Estimated by a model fitted to DFT

ML-estimated r²SCAN+rVV10 predicts that the P63/mmc Ti2AlC(0001)/Im-3m potassium(100) interface has an interfacial work of separation of 0.8 J/m^2.